Machine-learning estimates, not calculations

crystal, method, remark, ideal work of separation [J/m^2]
SrPd₂ (100) covered by CuS₂ (100), surrogate r2SCAN+rVV10, -, 2.05
Mg₂V₂O₇ (001) covered by Hf₂S (0001), surrogate r2SCAN+rVV10, this method failed a lab check: work of separation, 3.13
Sn (100) covered by TiAl (110), surrogate r2SCAN+rVV10, -, 2.16
TaP (001) covered by In (110), surrogate r2SCAN+rVV10, -, 3.29